# Predictions of a model fitted to DFT for real and hypothetical materials

An interstitial H atom in NaIrSe2 (R-3m, no. 166) was studied in an ML model of the study of a defect (r²SCAN+rVV10, against HSE06's band edges) (remark: further charges may be stable), where its E_form (mid-gap Fermi level, growth conditions favoring the defect) equals 1.96 eV.
C replacing As in BaZnAsF (P4/nmm, no. 129) (in the growth that favours it most) was studied in ML-r²SCAN with HSE06 band edges (remark: further charges may be stable), where its formation energy with the Fermi level at midgap equals 2.92 eV.